Task: estimate the ML-r2SCAN meta-GGA result for La₅RuMg₄ (space group P4/mmm).
Answer: luminous transmittance T_lum for a 10 nm thin film 25.3 %

Q: What does ML-r2SCAN+rVV10 give for a neutral K vacancy in K5TeSe2 (space group I4/m) (K-rich)?
A: The E_f (unrelaxed) is 2.56 eV.